These calculated values have been blurred a little, so none is exact.

This section concerns P_Si at the a-Co0.50Si0.50/Si contact (plane 3, site 1, 4 Si neighbours, sample 2), whose E_seg relative to the bulk in approximate HSE06 + SOC is -1.1 eV.
For B for Ge in the film (site 9, with 7 Ti and 1 Si as neighbours) at a contact of amorphous Ti0.33(Si,Ge)0.67 on Si0.5Ge0.5, sample 2, we find the approximate r2SCAN (VASP, relaxed) E_seg relative to the bulk to be 0.4 eV.
The E_seg relative to the bulk that approximate HSE06 + SOC assigns to In in a void of the film (site 1, with 2 Ti and 8 Si as neighbours) at a contact of amorphous Ti0.50Si0.50 on Si, sample 1 is about -1.40 eV.
Checked the approximate r2SCAN (VASP, relaxed) E_seg relative to the bulk for Si-site B at the junction of amorphous Ti0.50Si0.50 with Si (sample no. 7, layer 2, site no. 4, local environment: 1 Ti, 4 Si) and got about 0.0 eV.
Density functional theory with approximate r2SCAN (VASP, relaxed, k points: 4) puts the E_seg relative to the bulk for P for Si in plane 2 (site 4, with 1 Ti and 4 Si as neighbours) at a contact of amorphous Ti0.33Si0.67 on Si, sample 2 at -0.19 eV.
Note that the approximate r2SCAN (VASP, relaxed) E_seg relative to the bulk for interstitial B in the amorphous film of an a-Ti0.50Si0.50/Si contact (site 1, 2 Ti and 4 Si neighbors, wide sample 8) is -0.37 eV.
Question: For C substituting for Si on the film side of the interface between Si and amorphous Ti0.50Si0.50 (sample 3, site 3, coordinated by 5 Ti and 2 Si), what is the E_seg relative to the bulk in approximate r2SCAN (VASP, relaxed)? Answer: about -1.63 eV.
Going by approximate HSE06 + SOC (Ansatz), the E_seg relative to the bulk for the gallium dopant replacing germanium at site 5 of atomic plane 3 (coordinated by 2 Ge and 2 Si) at the interface between Si0.5Ge0.5 and amorphous Ti0.50(Si,Ge)0.50, wide sample 7 should be -0.3 eV.
For substitutional Ga on Si site 1 (2 Ge and 2 Si neighbors) in layer 4 of the a-Ti0.62(Si,Ge)0.38/Si0.5Ge0.5 interface (sample 1), the approximate HSE06 + SOC E_seg relative to the bulk is -0.30 eV.
The approximate HSE06 (VASP, unrelaxed, spin: True) result for the E_seg relative to the bulk of S_Si in the film at the a-Ti0.50Si0.50/Si interface (wide sample 9, site 1, coordination: 2 Ti, 2 Si) is about -1.93 eV.
With exchange and correlation described by approximate r2SCAN (VASP, relaxed), the E_seg relative to the bulk for Ga_Si at the a-Ti0.50Si0.50/Si contact (plane 2, site 1, 4 Si neighbours, sample 14) is -0.85 eV.
The E_seg relative to the bulk that approximate r2SCAN (VASP, relaxed) assigns to Se_Si at the a-Ti0.33Si0.67/Si contact (plane 1, site 1, 4 Si neighbours, sample 2) is -1.46 eV.
For reference, the approximate HSE06 + SOC E_seg relative to the bulk for Ga_Si at the a-Ti0.50Si0.50/Si contact (plane 2, site 3, 4 Si neighbours, sample 22) is -0.7 eV.
Applied to Si-site Sb at the junction of amorphous Ti0.50Si0.50 with Si (sample no. 14, layer 2, site no. 3, local environment: 2 Ti, 4 Si), approximate HSE06 + SOC gives the E_seg relative to the bulk as about -0.84 eV.
System: the P-doped a-Ti0.50(Si,Ge)0.50/Si0.5Ge0.5 contact (sample 6, dopant on Ge site 3 in plane 4, with 1 Ge and 3 Si neighbors); functional: approximate HSE06 (VASP, unrelaxed); E_seg relative to the bulk: -0.46 eV.
For B_Ge at the a-Ti0.50Ge0.50/Ge contact (plane 2, site 2, 4 Ge neighbours, sample 1), the approximate HSE06 (Ansatz, unrelaxed, k points: 2) E_seg relative to the bulk is about 0.1 eV.
